Calculated results with some random noise added

compound & symmetry & case & functional & remark & (−/3−) defect level below the bottom of the conduction band [eV] \\
\hline
wurtzite AlN & P6_3mc, #186 & complex of Li incorporated on the Al sublattice and Ge incorporated on the Al sublattice & approximate DFT-HSE06 & at or just beyond a band edge in HSE06 & 0.02 \\